Machine-learning estimates, not calculations

| formula | space group | system | theory | remark | result |
|---|---|---|---|---|---|
| 4H-silicon carbide | P63mc, hexagonal | (B_C + F_C) complex | ML-estimated HSE06 hybrid DFT | shallow levels aren't counted | ε(2+/0) − Ev 1.41 eV |
| monoclinic hafnium oxide | - | (C_O + Be_i) complex | ML-estimated HSE06 hybrid DFT | shallow levels aren't counted | ε(6+/2+) − Ev 2.23 eV |